W (110)/TiSi-ended Ti$_5$Si$_3$ (10−11) by ML-r²SCAN+rVV10 (remark: this method failed a lab check) -> work of separation 4.4 J/m²